Estimates, from a fitted model

ScBr3 exhibits an ML-estimated fusion temperature of 953 K.
MgSn exhibits an ML-estimated formation enthalpy of -0.23 eV atom⁻¹.